Calculated results with some random noise added

monoclinic HfO2 in P21/c, S–W complex (S_O–W_Hf) by approximate HSE (remark: some electrons of S_O–W_Hf(-3) may be the host's own; a level of S_O–W_Hf may be missing) => (-/3-) level's depth below the conduction band minimum 0.23 eV